| Crystal | Symmetry | Method | Current spin polarisation P [%] |
|---|---|---|---|
| La3Cu2O6 | No. 139 | ML-r2SCAN+U | -11 |
| MnCoNiAg | No. 216 | ML-r²SCAN | 72 |